Machine-learning estimates, not calculations

Within estimated r2SCAN+rVV10, I4/mmm In(101) on P63/mmc Ti(10-11) is found to have a W_sep of 2.88 J/m2.
Within estimated r2SCAN+rVV10, Pm-3m HoRh(110) on P6/mmm SrPd5(11-21) is found to have a W_sep of 3.05 J/m2.
a Sr(111)/KCl(110) stack was studied in estimated r2SCAN+rVV10 (remark: this method failed a lab check: a work of adhesion's change between two substrates), where its W_sep equals 0.37 J/m2.
Within estimated r2SCAN+rVV10, the fcc Cu(111)/tetragonal ZrH₂(112) interface is found to have a W_sep of 2.4 J/m2.
the MAX-phase Ti₂GaN(0001)/orthorhombic TiGe₂(111) interface was studied in estimated r2SCAN+rVV10, where its W_sep equals 3.72 J/m2.
the orthorhombic Bi₂TeO₆(010)/tetragonal Sr₄As₂O(001) interface was studied in estimated r2SCAN+rVV10, where its W_sep equals 1.44 J/m2.
the cubic ErSb(100)/hexagonal AlB₂(10-12) interface was studied in estimated r2SCAN+rVV10, where its W_sep equals 1.63 J/m2.
Ia-3 Mg3P2(110) on F-43m NbFeSb(110) was studied in estimated r2SCAN+rVV10, where its W_sep equals 2.21 J/m2.
Within estimated r2SCAN+rVV10, P4/mmm MnIr(112) on Fm-3m TiC(100) is found to have a W_sep of 3.03 J/m2.
the tetragonal PtS(101)/tetragonal AgYTe₂(101) interface was studied in estimated r2SCAN+rVV10, where its W_sep equals 1.58 J/m2.
the stannite Cu₂CdSnTe₄(101)/rhombohedral BiI₃(01-12) interface was studied in estimated r2SCAN+rVV10, where its W_sep equals 0.36 J/m2.
the cubic LaMg₂(100)/hexagonal NiSb(10-11) interface was studied in estimated r2SCAN+rVV10, where its W_sep equals 2.41 J/m2.
I4/mcm Fe2B(101) on Pm-3m SrTl(100) was studied in estimated r2SCAN+rVV10, where its W_sep equals 2.27 J/m2.
Within estimated r2SCAN+rVV10, the monoclinic TaSe₃(10-2)/orthorhombic antiperovskite Sr₃SiO(100) interface (remark: this method failed a lab check: work of separation) is found to have a W_sep of 1.34 J/m2.
the orthorhombic Ir₂Si(001)/tetragonal NdOBr(001) interface was studied in estimated r2SCAN+rVV10 (remark: this method failed a lab check: work of separation), where its W_sep equals 0.43 J/m2.
Within estimated r2SCAN+rVV10, Ca(001) on ThO2(111) (fluorite structure) (remark: this method failed a lab check: a work of adhesion's change between two substrates) is found to have a W_sep of 0.95 J/m2.
Within estimated r2SCAN+rVV10, the rosiaite-type PbSb₂O₆(11-20)/ilmenite-type CaSnO₃(01-12) interface is found to have a W_sep of 1.98 J/m2.
Within estimated r2SCAN+rVV10, the hexagonal Ru(0001)/cubic PbS(100) interface (remark: this method failed a lab check: work of separation) is found to have a W_sep of 2.07 J/m2.
Within estimated r2SCAN+rVV10, P6/mmm TaB2(10-11) on P63/mmc Ti3AlC2(0001) is found to have a W_sep of 4.51 J/m2.
P-6m2 GaSe(0001) on I-42d MgGeP2(101) was studied in estimated r2SCAN+rVV10, where its W_sep equals 0.28 J/m2.
Within estimated r2SCAN+rVV10, the cubic MgPd(111)/trigonal Co₂AlSi₂(01-11) interface is found to have a W_sep of 2.76 J/m2.
the tetragonal Co₂B(110)/hexagonal ScTe(10-10) interface was studied in estimated r2SCAN+rVV10, where its W_sep equals 2.5 J/m2.
Within estimated r2SCAN+rVV10, the orthorhombic Rb₂PtS₂(001)/orthorhombic YAlO₃(001) interface is found to have a W_sep of 0.35 J/m2.
Within estimated r2SCAN+rVV10, the hcp Os(10-10)/CsCl-type SmRh(100) interface is found to have a W_sep of 4.65 J/m2.
the monoclinic HgCdO₂(010)/cubic KZnF₃(110) interface was studied in estimated r2SCAN+rVV10, where its W_sep equals 0.82 J/m2.
Within estimated r2SCAN+rVV10, the L21 Co₂MnAl(111)/tetragonal Nb₄O₅(201) interface is found to have a W_sep of 2.99 J/m2.
Within estimated r2SCAN+rVV10, the fluorite-type NiSi₂(110)/MAX-phase V₂GaC(0001) interface is found to have a W_sep of 4.45 J/m2.
Within estimated r2SCAN+rVV10, the tetragonal Zr₃Si(100)/B2 TbMg(100) interface is found to have a W_sep of 2.68 J/m2.
the C15 NdPt₂(111)/cubic SrHg(100) interface was studied in estimated r2SCAN+rVV10, where its W_sep equals 2.23 J/m2.
the tetragonal FePt(100)/cubic LaN(100) interface was studied in estimated r2SCAN+rVV10 (remark: this method failed a lab check: work of separation), where its W_sep equals 2.97 J/m2.
the cubic Ca(110)/fcc Cu(100) interface was studied in estimated r2SCAN+rVV10, where its W_sep equals 1.92 J/m2.
Fddd TiSi2(111) on P4/mmm NbIr(101) was studied in estimated r2SCAN+rVV10, where its W_sep equals 3.85 J/m2.